# Output of a DFT surrogate (not calculations)

compound; space group; functional; result
In31HgO48; P-1; ML-GW (G₀W₀@r2SCAN); predicted E_g^dir (with SOC) 1.61 eV
Au12PtRu15InTi5; C222; ML-r2SCAN meta-GGA; imaginary part of the dielectric constant due to interband transitions at 5 eV 7.06